Estimated by a model fitted to DFT

Task: estimate the estimated HSE06 result for the As-Y pair (As$_{\mathrm{O}}$–Y$_{\mathrm{Hf}}$) in monoclinic HfO$_{2}$ (P2$_{1}$/c, #14) (remark: shallow levels aren't counted).
Answer: (-2/0) defect level above the top of the valence band 2.74 eV

Task: estimate the ML-estimated HSE06 result for the Be-H pair (Be$_{\mathrm{Ga}}$–H$_{\mathrm{i}}$) in GaAs (remark: shallow levels aren't counted).
Answer: (-2/0) defect level above the top of the valence band 1.34 eV